Predictions of a model fitted to DFT for known or invented materials (not first-principles results):

Calculations on Ti9Se2 (space group I41/amd) with ML-r2SCAN meta-GGA yield a largest frequency gap in the phonon band structure of 1 cm⁻¹.
With ML-r²SCAN+U, we obtain for IrNiCa$_2$O$_6$ (space group P2$_1$/c) a largest frequency gap in the phonon band structure of 61 cm⁻¹.
Calculations on YCuZn (space group P63/mmc) with ML-r2SCAN meta-GGA yield a largest frequency gap in the phonon band structure of 6 cm⁻¹.
With ML-r2SCAN meta-GGA, we obtain for zinc metavanadate (space group C2/m) a largest frequency gap in the phonon band structure of 0 cm⁻¹.